Estimates, from a fitted model

Each compound, then its ML-estimated stiffness coefficient C12 [GPa]
Ba3EuGeN4, 44.8
Ta0.95W0.05, 160
Ga3As3CO14, 26.4
tetragonal AgClF4 (I4/mcm, No. 140), 20.8
Nb0.65W0.35, 159
RbBaF3, 22.0
HoFe2B2C, 124
Al0.32Si3N3.68, 156
GaC, 105
Si3N3.94P0.06, 189
Cu0.57Au0.43, 138
Mg0.096Ca0.004Cu0.4Zn0.5Fe2O4, 142
Pt0.09Ru0.91, 184
Re0.5Pt0.5, 197
VZn, 88
Tc4Pt5, 199
BaMn2Al2Ge4, 37.4
Pb0.6Bi0.4, 38.4
Zr0.8O0.2, 99
TiCoZn, 85
F2, 3.57
Mn3Ga2(GeO4)3, 116
Lu3S5, 41.8
NiIr, 218